Machine-learning estimates, not calculations

Crystal	Symmetry	System	Theory	Result
o-HfO2	Pca21	single H interstitial directly beside the In_Hf substitutional defect	ML-predicted HSE06	binding energy (positive if they attract) (Fermi level at mid-gap) 0.4 eV
tetragonal ZrO2	-	-5 state of the B_Zr–V_Zr complex	ML-predicted r2SCAN	kinetic barrier to long-range diffusion 2.17 eV
beta-Si3N4	P63/m	nearest-neighbor pair of interstitial lithium and tin substituting for silicon	surrogate HSE06	binding energy (positive if they attract) (Fermi level at mid-gap) 0.13 eV
ZnTe	F-43m	migration of interstitial B, zinc-blende, charge +3	ML-estimated r2SCAN	migration energy 0.9 eV